Neural-network predictions for real and hypothetical materials:

Y6MgInPd2 (space group P-43m) by ML-r²SCAN → fraction of daylight transmitted by a 10-nm-thick film 31.9 %
ZrTiC2 (space group P4/mmm) by ML-r2SCAN+rVV10 → total density of states (TDOS) at EF 0.135 per eV per atom
Li6Hf5Co6B13 (space group P2/m) by ML-r²SCAN → fraction of daylight transmitted by a 10-nm-thick film 27.6 %
CsSb2F7 (space group P21/c) by ML-r2SCAN+rVV10 → vibrational free energy at 100 K 35.9 meV/atom